To the reader: each result here is what a machine-learned model estimates the named functional would give, not a calculation or measurement. Some random noise has been added.

The estimated HSE06 prediction for the association energy for neutral defects (isolated defects minus complex) of C$_{i}$–W$_{i}$ in anatase (TiO$_2$) is 2.63 eV.
For a Hf monovacancy neighboring a Na substitutional on Hf in HfZrO4 (Pc, No. 7, alloy with ordered site occupancy), the binding energy Eb (neutral defects, energy released on pairing) at the estimated HSE06 level of theory is 0.3 eV.
The estimated HSE06 prediction for the complex binding energy (neutral defects, positive = bound) of Br on O's site next to W on La's site in hexagonal La2O3 (P-3m1) is 0.2 eV.
System: a defect pair of interstitial vanadium and lithium incorporated on the zinc sublattice in wurtzite ZnO (P63mc); functional: estimated HSE06; binding energy (positive if they attract) (between neutral defects): about 4.6 eV.
Method: estimated HSE06; property: association energy for neutral pair from neutral constituents (positive = bound); structure: C on Sc's site next to interstitial Ti in cubic Sc2O3 (Ia-3); value: 4.3 eV.
The short answer is that the estimated HSE06 pair binding energy for one Mn atom in place of a host Mo atom with Mg on the Mo sublattice as its nearest neighbour in monolayer MoSe2 (remark: all defects neutral) is 1.2 eV.
